Output of a DFT surrogate for possibly hypothetical materials (not calculations).

Task: estimate the ML-r²SCAN result for GaAgS<sub>2</sub> (I-42d, no. 122) (at 300 K).
Answer: isotopically pure lattice thermal conductivity 0.98 W/(m K)

Q: What does ML-r²SCAN give for the (100) surface of UInBiRuS5 (Cc) (from the bulk band edges)?
A: The ionization energy is 4.76 eV.

Q: What does ML-r²SCAN give for amorphous Ta44Al25La15Si16 oxide (remark: a learned potential made the glass)?
A: The predicted gap with tail states is 3.91 eV.

Task: estimate the ML-r²SCAN result for CoTaSi (Pnma, no. 62).
Answer: predicted band gap 0.00 eV

Task: estimate the ML-r²SCAN+rVV10 result for a film of fcc Au(100) on cubic GaSb(110) (remark: this method failed a lab check).
Answer: work of separation 1.46 J/m²

Q: What does ML-r²SCAN+rVV10 with HSE06 band edges give for a Sn-on-In substitution in Ga<sub>3</sub>In<sub>5</sub>Al<sub>2</sub>Sb<sub>10</sub> (I-42d, no. 122) (remark: further charges may be stable)?
A: The transition level above valence band (+1/0) is 0.82 eV.

Task: estimate the ML model of a learned potential result for S-Ga-Te-Ge glass (32 at.% Ga, 23 at.% Te and 10 at.% Ge, balance S).
Answer: density 4.20 g/cm³

Task: estimate the ML-r²SCAN+rVV10 result for IGTO glass (Sn:In:Ga = 74:17:9) (remark: a learned potential made the glass).
Answer: density 6.56 g/cm³